Surrogate-model predictions

estimated HSE06 run on alpha-quartz GeO2 (P3121), F on O's site next to Mg on Ge's site finished: binding energy (positive if they attract) (F_O(+1) + Mg_Ge(-1) → F_O–Mg_Ge(0)) = 2.17 eV
estimated HSE06 run on bixbyite In₂O₃ (Ia3̄, cubic), defect pair of arsenic substituting for indium and zinc substituting for indium finished: binding energy (positive if they attract) (Fermi level at the conduction band's bottom) = 0.41 eV
surrogate HSE06 run on alpha-quartz SiO2 (P3221), Te on O's site next to interstitial K (remark: shallow levels aren't counted) finished: transition level below conduction band (+1/-1) = 1.72 eV
ML-predicted HSE06 run on 4H-SiC (P63mc), Ge on Si's site next to interstitial Cr finished: binding energy (positive if they attract) (between neutral defects) = -0.01 eV
surrogate HSE06 run on MgO (Fm-3m), Cl migration by the interstitial mechanism, rock-salt, charge +1 finished: migration barrier = 1.43 eV
estimated HSE06 run on BN (F4̄3m, cubic), defect pair of lithium substituting for boron and interstitial hydrogen finished: binding energy (positive if they attract) (between neutral defects) = 5.9 eV
estimated HSE06 run on beta-Ga₂O₃, defect pair of arsenic substituting for gallium and lithium substituting for gallium finished: binding energy (positive if they attract) (between neutral defects) = 4.8 eV
ML-predicted r2SCAN run on HfO₂ (Pca2₁, orthorhombic), ruthenium diffusing interstitially, polar orthorhombic, neutral finished: migration barrier = 1.8 eV
estimated HSE06 run on α-SnO (P4/nmm), In on Sn's site next to La on Sn's site (remark: shallow levels aren't counted) finished: transition level above valence band (0/-2) = 0.59 eV
ML-estimated HSE06 run on α-Al₂O₃, defect pair of boron substituting for aluminum and sulfur substituting for oxygen finished: binding energy (positive if they attract) (B_Al(+1) + S_O(+3) → B_Al–S_O(+4)) = 2.63 eV
ML-HSE06 run on antiferrodistortive SrTiO₃, defect pair of gallium substituting for strontium and silicon substituting for strontium finished: binding energy (positive if they attract) (Ga_Sr(+1) + Si_Sr(0) → Ga_Sr–Si_Sr(+1)) = 0.3 eV
surrogate r2SCAN run on ZnSe (F-43m), Br migration by the interstitial mechanism, zinc-blende, charge -1 finished: migration barrier = 0.89 eV
ML-predicted HSE06 run on WSe₂ (P6₃/mmc, hexagonal), chromium diffusing interstitially, bulk 2H, +2 charge state finished: migration barrier = 0.94 eV
estimated HSE06 run on 2H-MoS₂, defect pair of beryllium substituting for molybdenum and beryllium substituting for molybdenum (remark: shallow levels aren't counted) finished: transition level above valence band (0/-1) = 0.36 eV
ML-r2SCAN run on AlAs (F4̄3m, cubic), migration of the C_Al–Vac_Al pair, zinc-blende, -2 charge state finished: migration barrier = 2.7 eV
ML-HSE06 run on ZrO₂ (P2₁/c, monoclinic), cobalt diffusing interstitially, monoclinic, neutral finished: migration barrier = 2.07 eV